Neither calculated nor measured, every value below is a machine-learned model's estimate of what the named method would find. Some random noise has been added.

The estimated HSE06 hybrid DFT result for the vacancy-dopant cluster binding energy (amount by which the neutral cluster lies below all its isolated neutral parts) of the dopant-decorated vacancy AlBe3V in diamond-cubic Ge (Fd-3m) is 2.2 eV.
Estimated r2SCAN meta-GGA | the Ta5Si3/SiGe (001) heterointerface hosting a single Ti interstitial (remark: an idealized interface) | solute segregation energy (energy with the dopant at its preferred interface site less that with it in the semiconductor) | -3.26 eV
[estimated HSE06 hybrid DFT] The total binding energy for a vacancy with one Bi and three Te on neighbouring lattice sites in diamond cubic Si (remark: all defects neutral) is 10.3 eV.
The table lists the estimated HSE06 hybrid DFT E_b for neutral defects (positive if bound) for the complex formed by a Zr-on-Ge substitution and the C interstitial in zinc-blende GeSi (F4̄3m, no. 216, ordered alloy phase) as 2.57 eV.
The value we adopt for the estimated HSE06 hybrid DFT pair binding energy for neutral pair from neutral constituents (> 0 is attractive) of a hydrogen–indium defect pair (H_Si–In_Ge) in zinc-blende Si₀.₅Ge₀.₅ (an ordered alloy) is 1.4 eV.
The estimated HSE06 hybrid DFT data give the complex binding energy (neutral defects, isolated defects minus complex) for the Cd–vacancy complex (Cd_Sn–V_Sn) in rutile SnO₂ as about 0.06 eV.
[estimated r2SCAN meta-GGA] The segregation energy (energy change on moving the dopant from inside the semiconductor to its most stable interface site) for the As_Si substitutional defect at the buried interface of NbC-covered Si (001) (remark: an idealized interface) is -1.3 eV.
With the estimated r2SCAN meta-GGA functional, the work of adhesion (energy per area to part the interface into relaxed surfaces, leaving the impurity where the energy is lower) for the In (101)/TaSi2 (11-21) junction incorporating N at an areal density of 2.6 nm^-2 (remark: not checked against measurements) works out to 1.3 J m-2.
The value we adopt for the estimated HSE06 hybrid DFT pairing energy (positive if bound) for neutral pair from neutral constituents of Zrᵢ–Ga_Si in diamond cubic silicon (Fd-3m) is 1.71 eV.
For In (101)/RuSi (110) with C at 3.7 atoms per nm² between film and substrate (remark: not checked against measurements), estimated r2SCAN meta-GGA gives the relaxed work of separation (impurity left on the energetically preferred surface) as 1.18 J m-2.
Property: relaxed separation work (lower of the values for leaving the impurity on the film or on the substrate); system: Ag (111)/W2C (111) with Cr at 9.2 atoms per nm² between film and substrate (remark: not checked against measurements); estimated r2SCAN meta-GGA value: 2.4 J m-2.
[estimated r2SCAN meta-GGA] The interfacial segregation energy for an extra B atom between lattice sites in the interfacial region of Nb3Ge/Ge (111) (remark: an idealized interface) is about -2.3 eV.
As for the Ni_i-v_Si complex in Si-I, the E_bind (neutral defects, positive = bound) with estimated HSE06 hybrid DFT comes out at 3.8 eV.
